Estimated by a model fitted to DFT

According to estimated r2SCAN+rVV10, niobium arsenide (001) on top of ThIr5(10-10) has a work of separation W_sep of 5.42 J/m2.